Within ML-r²SCAN, the (021) surface plane of sodium copper protactinium sulfide NaCuPaS₃ in Cmcm is found to have a surface energy per unit area of 0.49 J m-2. Within ML-r²SCAN, Fr3Cs3Sr3CrH15 in Fm-3m is found to have a me* of 0.73 m0. Within ML-r²SCAN, Ta4Tl2C in Pbam is found to have a formation enthalpy of -0.06 eV per atom. Within an ML model of a learned potential, glassy Al₀.₄₂Si₀.₃₅Sr₀.₂₃O₁.₅₆ is found to have a density (d) of 3.04 g/cm³. The (211) surface plane of Ba3 Mo1 Rh1 Te1 in I4/mmm was studied in ML-r²SCAN, where its vacuum work function equals 2.16 eV. Within ML-r2SCAN+rVV10, C1 N3 Ta1 in C2/m is found to have a formation enthalpy of -0.56 eV per atom. Within ML-r2SCAN with hybrid band edges, amorphous Mg0.7Be0.3O1 on monolayer WSe2 (remark: a learned potential made the glass; this method failed a lab check) is found to have a ΔEc (Mg₀.₇Be₀.₃O₁ relative to WSe₂) of 2.68 eV. glassy Hf₀.₅₄La₀.₃₂Al₀.₁₄O₁.₇₇ was studied in ML-r2SCAN+rVV10 (remark: a learned potential made the glass), where its mass per unit volume equals 7.61 g/cm³. Within ML-r2SCAN with HSE06 band edges, a substitutional N impurity at the O site (N_O) in lutetium scandium oxide Lu₃ScO₆ in R-3 (remark: further charges may be stable) is found to have a charge-state transition level (+1/0) referenced to the VBM of 1.58 eV. Within ML-r2SCAN+rVV10 with HSE06 band edges, K on Ba's site in BaGaAlTe4 in P4/nbm (in the growth that favours it most) (remark: further charges may be stable) is found to have a defect formation energy E^f for a mid-gap Fermi level of 0.24 eV. Within ML-HSEsol, Ba1 Bi1 N1 O5 in Cm is found to have an estimated VBM–CBM gap of 3.39 eV. The (110) surface plane of ordered Ba₀.₈Sr₁.₂CaP₂ in Cmmm was studied in ML-r2SCAN+rVV10, where its E_vac − E_VBM equals 3.00 eV. Within ML-r2SCAN+rVV10 with HSE06 band edges, P4/nmm BiOF(001) on R-3c NaNO3(10-14) is found to have a ΔEv (BiOF relative to NaNO₃) of 0.46 eV. Within ML-r²SCAN, the radium copper americium oxide Ra₂CuAmO₆ in I4₁md (absolute temperature 300 K) is found to have a kL (no isotope scattering) of 2.91 W/(m·K). Within ML-r2SCAN+rVV10, glassy As₅₁Se₄₉ (remark: a learned potential made the glass) is found to have a formation energy of 0.00 eV per atom. A neutral S monovacancy (V_S) in ordered W₀.₅Mo₀.₅S₂ in Pm (S-rich growth conditions) was studied in ML-r2SCAN+rVV10, where its formation energy E_f equals 3.11 eV.